The numbers that follow are not calculations or measurements: all are machine-learned estimates of what the specified method would give. Some random noise has been added.

We consider the V(110)/PbF₂(111) boundary decorated with an amount of oxygen equivalent to 2/3 ML (remark: not checked against measurements), for which the ML-estimated DFT-r2SCAN film-substrate work of separation (including relaxation, with the impurity remaining on the surface where it is more stable) is about 0.7 J/m².
In the case of a film of Sn(100) on B-terminated HfB₂(0001) with magnesium at an areal density of 11.8 nm^-2 at the interface (remark: not checked against measurements), the work of separation after relaxation from ML-estimated DFT-r2SCAN is 1.5 J/m².
The table lists the ML-estimated DFT-r2SCAN work of separation (relaxed separated slabs minus the joined interface, per unit area, with the impurity on its preferred side) for GaN(101̄0) covered first with manganese at 3/4 monolayer coverage and then with CuZn(110) (remark: not checked against measurements) as 2.30 J/m².
Evaluating the relaxed separation work (lower of the values for leaving the impurity on the film or on the substrate) for Ni(111) bonded to NiGe(210) with 12.0 atoms/nm² of zirconium in between (remark: not checked against measurements) with ML-estimated DFT-r2SCAN gives 3.4 J/m².
Here the separation energy per unit area (after relaxation, impurity kept on the side that minimizes the energy) for Re(0001)/MoO₂(010) with oxygen at an areal density of 6.2 nm^-2 between film and substrate (remark: this method has passed no lab check, and failed one on pairs that react) is given by ML-estimated r²SCAN+rVV10 as about 1.7 J/m².
